Machine-learning estimates, not calculations

formula, symmetry, system, theory, remark, result
monoclinic hafnia, -, pair made of As on the O site and N on the O site, ML-predicted HSE, shallow levels aren't counted, transition level above valence band (+1/0) 2.71 eV
monoclinic ordered Hf0.5Zr0.5O2, Pc, "pair made of C on the O site and Mn on the Zr site, chemically ordered alloy", surrogate HSE, shallow levels aren't counted, transition level above valence band (+4/+2) 2.64 eV
antiferrodistortive STO, -, pair made of Mg on the Ti site and Se on the O site, estimated HSE, shallow levels aren't counted, transition level above valence band (0/-2) 1.49 eV
C, Fd-3m, Al on C's site next to interstitial Na, ML-predicted HSE, shallow levels aren't counted, transition level above valence band (+1/0) 0.4 eV